# ML estimates for known or invented materials (not simulated directly)

NpCl (space group Fm-3m) was studied in ML-r2SCAN, where its FM stabilisation energy against the most favourable competing order equals 8 meV per magnetic atom.